compound & symmetry & functional & vibrational Helmholtz free energy at 200 K [meV per atom] \\
\hline
YAs3O9 & Cc & ML-r2SCAN meta-GGA & 62 \\
SnAg$_2$SrO$_4$ & No. 23 & ML-r2SCAN meta-GGA & 24 \\
Ca$_2$Ge$_5$ & No. 1 & ML-r2SCAN+rVV10 & 1 \\
NbInBa$_4$O$_8$ & No. 65 & ML-r2SCAN meta-GGA & 30 \\
CdMg$_7$Ca$_8$S$_{16}$ & No. 74 & ML-r2SCAN meta-GGA & 21 \\
Sr2ReSn2O8 & C2/m & ML-r2SCAN+U & 49 \\
GaScAg$_2$S$_4$ & No. 82 & ML-r2SCAN+rVV10 & 7 \\
AlMg$_2$NaTe$_4$ & No. 121 & ML-r2SCAN+rVV10 & -4 \\